Estimates for ideal, clean interfaces

ML-predicted r2SCAN+rVV10 run on Fe3Al(100)/hexagonal NbN(10-10) junction finished: interface separation energy = 4.37 J m⁻²